Predictions of a model fitted to DFT for materials that may not exist (not first-principles results):

ML-r²SCAN shifted to the HSE06 gap run on CuGaS2 [Fdd2] finished: direct absorption edge (α = 1 μm⁻¹) = 2.14 eV
ML-r²SCAN shifted to the HSE06 gap run on Cs4K3SN4O16 [P312] finished: direct absorption edge (α = 1 μm⁻¹) = 2.49 eV
ML-r²SCAN+U shifted to the HSE06 gap run on NiGaF6 [R-3] finished: direct absorption edge (α = 1 μm⁻¹) = 3.26 eV
ML-r²SCAN shifted to the HSE06 gap+SOC run on Cs2ZnF4 [I4/mmm] finished: direct absorption edge (α = 1 μm⁻¹) = 7.36 eV
ML-r²SCAN shifted to the HSE06 gap run on ScRhO3 [Pnma] finished: direct absorption edge (α = 1 μm⁻¹) = 3.09 eV
ML-r²SCAN shifted to the HSE06 gap run on RbMgHF2 [P4/mmm] finished: direct absorption edge (α = 1 μm⁻¹) = 7.07 eV
ML-r²SCAN+U shifted to the HSE06 gap run on AgPdHF6 [P1] finished: direct absorption edge (α = 1 μm⁻¹) = 1.78 eV
ML-r²SCAN shifted to the HSE06 gap run on KCd2IO6 [R-3] finished: direct absorption edge (α = 1 μm⁻¹) = 4.31 eV
ML-r²SCAN shifted to the HSE06 gap run on K2Hg(IrO3)2 [Cc] finished: direct absorption edge (α = 1 μm⁻¹) = 1.36 eV
ML-r²SCAN+rVV10 shifted to the HSE06 gap run on Sc3InSe6 [C222] finished: direct absorption edge (α = 1 μm⁻¹) = 2.05 eV
ML-r²SCAN shifted to the HSE06 gap run on CaHfWO6 [P-31c] finished: direct absorption edge (α = 1 μm⁻¹) = 5.03 eV
ML-r²SCAN+rVV10 shifted to the HSE06 gap run on YSe2Br6 [P-1] finished: direct absorption edge (α = 1 μm⁻¹) = 1.79 eV